| formula | space group | case | functional | remark | result |
|---|---|---|---|---|---|
| a-CoLuTe (atomic ratio Co:Lu:Te = 64:4:32) | - | - | ML-r2SCAN+rVV10 | a learned potential made the glass | Young's modulus 61 GPa |
| BAl₂(PO₄)₃ | C2/c, no. 15 | - | ML-HSE06 | - | high-frequency relative permittivity 2.41 |
| NaPr(SO4)2 | P-1 | - | ML-HSE06 | - | high-frequency relative permittivity 2.64 |
| SrNiCu2 | R3m | neutral Sr vacancy, Sr-rich | ML-r2SCAN | - | formation enthalpy 2.52 eV |